Compound, Method, Remark, Barrier height Φ_Bn [eV]
Si(111)/VNi2 interface, ML-r2SCAN with HSE06 band edges, this method failed a lab check, 0.56
6H-SiC(000-1)/Zr5Si3 interface, ML-r2SCAN with HSE06 band edges, this method failed a lab check, 0.92
α-Ga2O3(11-20)/V3Rh interface, ML-r2SCAN with HSE06 band edges, this method failed a lab check, 0.38
InGaAs2(110)/CaBi2 interface, ML-r2SCAN with HSE06 band edges, this method failed a lab check, -0.09
AlGaAs2(110)/ScNiSi interface, ML-r2SCAN with HSE06 band edges, this method failed a lab check, 0.73
diamond(001)/CuGa2 interface, ML-r2SCAN with HSE06 band edges, this method failed a lab check, 4.70
α-Ga2O3(0001)/MgPd interface, ML-r2SCAN with HSE06 band edges, this method failed a lab check, 0.35
diamond(110)/Ta2AlC interface, ML-r2SCAN with HSE06 band edges, this method failed a lab check, 4.43